formula & space group & case & method & ionization potential [eV] \\
\hline
monoclinic NaAuO$_{2}$ & P2$_{1}$/c & (10$\bar{1}$) slab & ML-DFT (r2SCAN) & 4.96 \\